This thesis concerns FeO<sub>6</sub>SbSn, which has an ML-estimated highest phonon frequency of 745 cm⁻¹.